Estimated by a model fitted to DFT

{"compound": "TmIn3 (111) [Pm-3m] with a CuAu3 (111) [Pm-3m] overlayer", "method": "ML-predicted r²SCAN+rVV10", "work of separation [J/m²]": 2.18}